Neural-network predictions for possibly hypothetical materials (not calculations):

At the ML-r2SCAN+rVV10 with HSE06 band edges level, a film of Immm RbO(011) on I4̄2d AgInSe₂(110) shows a valence offset (film less substrate) of 0.41 eV.